Within ML-HSE06 with spin-orbit coupling, Mn2MoGe [I4/mmm, No. 139] is found to have a predicted energy band gap of 0.0 eV.

Within ML-DFT-HSE06, LaAgTeS [R-3m, No. 166] is found to have an electronic part of the relative permittivity (εel) of 7.4.